Every entry in this file is a machine-learned estimate of what the listed functional would return, not a calculated or measured result. Some random noise has been added.

Note that the estimated HSE06 cluster binding energy (isolated neutral vacancy and dopants minus the neutral cluster) for a vacant site bordered by two As and two Ge in substitutional positions in diamond cubic Si (Fd-3m) is 4.5 eV.
The E_bind (neutral defects, energy cost of separating the pair) that estimated HSE06 assigns to a Ca_Ge-Sn_Ge pair in zincblende Si0.5Ge0.5 (alloy with ordered site occupancy) is 0.4 eV.
When a $\mathrm{Y_{Si}}$-$\mathrm{Pd_{i}}$ pair in Si is treated with estimated HSE06, the binding energy (isolated defects minus complex) for neutral pair from neutral constituents is about 2.26 eV.
System: Ge containing an interstitial manganese atom attached to a complex of one vacancy and one Se on adjoining lattice sites; functional: estimated HSE06; sequential binding energy (energy with which the preformed neutral cluster holds one further neutral interstitial): 3.28 eV.
Estimated HSE06 puts the E<sub>bind</sub> for neutral pair from neutral constituents (isolated defects minus complex) for an interstitial hydrogen atom paired with a substitutional tellurium atom in α-germanium at 1.1 eV.
Based on estimated HSE06, the pair binding energy for neutral defects (positive if bound) for Ru on Si's site next to interstitial Sc in zinc-blende SiGe (F-43m, an ordered alloy) is estimated at 1.6 eV.
Method: estimated HSE06; property: pairing energy (positive means attraction) for neutral pair from neutral constituents; structure: the B_Si-C_Ge associate in zinc-blende Si0.5Ge0.5 (modeled as an ordered alloy); value: about -0.8 eV.
The estimated HSE06 trapping energy (energy released when the neutral cluster binds one more neutral interstitial) for elemental silicon containing the F_i defect attached to the dopant-decorated vacancy InV is about 2.4 eV.
Within estimated HSE06, the interstitial binding energy (relative to the existing neutral cluster and a distant neutral interstitial, positive if bound) for an extra silver atom between lattice sites bound to a cluster of three Si substituted next to a vacancy in diamond-cubic Ge (Fd-3m) comes to 4.0 eV.
For a system consisting of the C-Sb pair (C_i–Sb_Ge) in zinc-blende SiGe (No. 216, alloy in an ordered configuration), the estimated HSE06 E_b (positive if bound) for neutral defects is about 0.8 eV.
The binding energy of the complex (neutral pair from neutral constituents, positive if bound) for the Li-La pair (Li_Si–La_Si) in diamond cubic silicon (Fd-3m), according to estimated HSE06, is 3.1 eV.
With estimated HSE06, the capture energy (drop in energy on adding one neutral interstitial to the neutral cluster) for diamond cubic Si containing lithium at an interstitial site attached to a monovacancy with two S substituted in its first shell is 1.7 eV.
